compound, space group, system, method, work function [eV]
Sc3WMn5(0001), P3m1, -, ML-DFT-r2SCAN, 3.07
EuGd3S4(001), Pmmm, -, ML-RPBE, 2.24
CaPtH3(210), Pm-3m, -, ML-DFT-r2SCAN, 3.26
Na3Sr2Ru5(101), Ibam, -, ML-DFT-r2SCAN, 2.51
Ta5Cr3, P4/mmm, (214) surface, ML-r2SCAN+rVV10, 4.12
Nb4MoRu3(112), Pmmm, -, ML-DFT-r2SCAN, 4.44
Y6SiPt3(2-1-16), R3, -, ML-DFT-r2SCAN, 3.14
Se3O4F, Cmcm, (111) surface, ML-DFT-PBEsol, 5.30
CrAgAl2(001), Pmma, -, ML-DFT-PBEsol, 4.43
Mo5Fe(11-2), P21/c, -, ML-DFT-r2SCAN, 4.58
Zr2TaSi, P42/n, (121) surface, ML-DFT-r2SCAN, 3.72
La4Bi3(100), I-43d, -, ML-r2SCAN+rVV10, 3.00